A fitted model's guesses for real and hypothetical materials (not first-principles results):

We ran ML-r2SCAN on amorphous Sn9Ge16Se75 (at.%) (remark: a learned potential made the glass) and found that its static dielectric constant is 9.4. When an O-site vacancy in scandium aluminum oxide (Sc3AlO6) [Cmc21] is calculated with ML-DD-RSH-CAM (remark: further charges may be stable), the transition level above valence band (+1/0) is 5.38 eV.